README: all listed values are machine-learned estimates of what the stated method would give and should not be cited as calculations or measurements. Some random noise has been added.

According to estimated HSE06, the defect-pair binding energy (all species neutral, positive for attraction) for the Re-on-Si substitution adjacent to the Li_i defect in Si (Fd-3m) equals 1.6 eV.
Q: What is the estimated HSE06 pair stabilization energy (energy saved by combining two neutral defects into a neutral complex) for substitutional Mo immediately neighbouring the Ni interstitial in Si? A: 1.48 eV.
Method: estimated HSE06; property: association energy (energy released on pairing, with all species neutral); structure: substitutional Li on the Ge site next to substitutional Cu on the Si site in SiGe, ordered as zinc blende (the real alloy is random); value: 1.43 eV.
The estimated HSE06 prediction for the interstitial trapping energy (energy before capture minus energy after, neutral charge states throughout) of a single Hf interstitial added to the Al3V cluster in silicon is 1.7 eV.
In estimated HSE06, the binding energy (neutral pair relative to its separate neutral parts, positive if bound) associated with the nearest-neighbour configuration of a single Na atom replacing Ge and one Li atom in an interstitial position in SiGe, ordered as zinc blende (the real alloy is random) is about 1.73 eV.
Within the estimated HSE06 approximation, the binding energy for the nearest-neighbour pair of the Sc interstitial and Al on the Si sublattice in SiGe, ordered as zinc blende (the real alloy is random) (remark: all defects neutral) takes the value 1.6 eV.
When a single O atom replacing Ge and Sb occupying one Si site on neighbouring sites in SiGe, ordered as zinc blende (the real alloy is random) (remark: all defects neutral) is treated with estimated HSE06, the defect-pair binding energy is 1.4 eV.
If you need the defect-pair binding energy for the nearest-neighbour configuration of Ta on a host lattice site and B on the Si sublattice in Si (remark: all defects neutral), estimated HSE06 gives 1.4 eV.
The estimated HSE06 value of the pair binding energy for Li at a site normally held by Ge and interstitial Zr in adjacent positions in the Ge lattice (remark: all defects neutral) is about 2.3 eV.
Estimated HSE06 predicts the binding energy (separated minus paired, all defects neutral) for Cl at an interstitial site adjacent to a substitutional Si atom in germanium to be 0.55 eV.
The predicted binding energy of the added interstitial for one C atom in an interstitial position bound to a vacant site bordered by one Zn in substitutional positions in Si (Fd-3m) (remark: all defects neutral), using estimated HSE06, is about 5.4 eV.
As for W occupying one Ge site immediately neighbouring an interstitial Al atom in SiGe, ordered as zinc blende (the real alloy is random), the complex binding energy (sum of the two neutral formation energies minus that of the neutral pair) with estimated HSE06 comes out at about 2.0 eV.
Next is Ge (Fd-3m) containing the Ag interstitial attached to a dopant-vacancy complex of composition S3V, where estimated HSE06 puts the interstitial binding energy (relative to the existing neutral cluster and a distant neutral interstitial, positive if bound) at about 2.1 eV.
At the estimated HSE06 level, the binding energy (separated minus paired, all defects neutral) for a complex of the H_i defect and C occupying one Ge site at nearest-neighbour separation in Ge is 1.35 eV.
The estimated HSE06 binding energy (energy released when two neutral defects form a neutral pair) for interstitial H and substitutional Ca side by side in silicon is 2.1 eV.
For Ag at an interstitial site added to a single BV defect in Si (Fd-3m), estimated HSE06 gives the neutral-interstitial binding energy as 4.3 eV.
